Output of a DFT surrogate for known or invented materials (not first-principles results).

compound	symmetry	theory	remark	estimated least direct gap [eV]
Sn$_{12}$H$_{12}$CdO$_6$	C2/c, #15	ML-hybrid DFT (HSE06)	-	2.10
Ti$_2$O$_3$Cl$_2$	Cmmm, #65	ML-DFT (r2SCAN)	-	2.54
Sr$_2$IrO$_4$	P$\bar{6}$2m, #189	ML-hybrid DFT (HSE06)	-	1.22
Cs$_3$KTe$_2$Sb$_2$	Pm, #6	ML-hybrid DFT (HSE06)	-	1.66
Er$_3$ScIn$_2$Ag$_2$Te$_3$S$_7$	C2, #5	ML-hybrid DFT (HSE06)	4f levels left out	2.03
GaZrBr$_7$	Pc, #7	ML-hybrid DFT (HSE06)	-	4.03
ThHAuSe$_2$S	Cmcm, #63	ML-r²SCAN+rVV10	-	1.59
Fr$_4$Nd$_3$Po$_2$H$_3$O$_{12}$	F$\bar{4}$3m, #216	ML-hybrid DFT (HSE06)	4f levels left out	3.10
Cu3OF5	Pc	ML-hybrid DFT (HSE06)	-	2.03
Bi$_8$SiF$_6$	P1, #1	ML-r²SCAN+U	-	0.82
Gd9Ti2SiSe9N7	Pbcm	ML-DFT (r2SCAN)	-	1.20
Ra2Ca3Mg5Ni5F30	P-31c	ML-r²SCAN+U	-	5.48
Mg$_{25}$SnSe$_{27}$	Imm2, #44	ML-hybrid DFT (HSE06)	-	1.81
Cs2NbI2Br4	P-1	ML-hybrid DFT (HSE06)	-	1.52
NaScSnO$_4$	P2$_1$/c, #14	ML-DFT (r2SCAN)	-	3.68
LaSc2O5	Pc	ML-r²SCAN+rVV10	-	2.01